Learned estimates of DFT results for known or invented materials.

ML-r²SCAN+rVV10 run on glassy WO3–HfO2–La2O3 (50 mol% WO3, 48 mol% HfO2, 2 mol% La2O3) (remark: a learned potential made the glass) finished: Young's modulus of elasticity = 63 GPa
ML-r²SCAN run on melt-quenched amorphous Hf78Ta22 (at.%) (remark: a learned potential made the glass; the modulus is about 15% above a fully relaxed glass's) finished: Young's modulus of elasticity = 91 GPa
ML-r²SCAN+rVV10 run on glassy ZnO–Al2O3–SiO2 (78.9 mol% ZnO, 8.1 mol% Al2O3, 13 mol% SiO2) (remark: a learned potential made the glass) finished: Young's modulus of elasticity = 92 GPa
ML-r²SCAN+rVV10 run on glassy HfO2–TiO2–Ta2O5–SiO2 (67.7 mol% HfO2, 21.9 mol% TiO2, 4.2 mol% Ta2O5, 6.2 mol% SiO2) (remark: a learned potential made the glass) finished: Young's modulus of elasticity = 134 GPa
ML-r²SCAN+rVV10 run on amorphous Ge28Sb19Te53 (remark: a learned potential made the glass) finished: Young's modulus of elasticity = 24.6 GPa
ML-r²SCAN run on amorphous Ni43B36Ta21 (remark: a learned potential made the glass; the modulus is about 15% above a fully relaxed glass's) finished: Young's modulus of elasticity = 207 GPa
ML-r²SCAN run on melt-quenched amorphous Co79Ba21 (at.%) (remark: a learned potential made the glass; the modulus is about 15% above a fully relaxed glass's) finished: Young's modulus of elasticity = 50.6 GPa
ML-r²SCAN run on melt-quenched amorphous Zr33Y28Hf20Ta19 (at.%) (remark: a learned potential made the glass; the modulus is about 15% above a fully relaxed glass's) finished: Young's modulus of elasticity = 60 GPa